Task: estimate the ML-r2SCAN+rVV10 result for In₈B₄SbAs₉P₂ in P-43m, no. 215.
Answer: hole effective mass m_h* 0.43 m_e

Task: estimate the ML-r2SCAN+rVV10 result for Cs2AuO2 in I4/mmm.
Answer: bulk modulus B_0 25.5 GPa

Task: estimate the ML-DFT-PBEsol result for LiZn₄InSi₆Te₆ in Cmc2₁, no. 36.
Answer: estimated E_g 0.20 eV

Task: estimate the ML-RPBE result for the (11-21) ErNiIn surface in P-62m, no. 189.
Answer: adsorption energy of atomic hydrogen at the GGA-RPBE level -0.61 eV